potassium indium double tungstate (C2/c), calculated at 300 K by ML-r²SCAN → monoisotopic lattice thermal conductivity 2.67 W/m-K
LiMg4Os2H13 (I213), calculated at 300 K by ML-r²SCAN → monoisotopic lattice thermal conductivity 3.4 W/m-K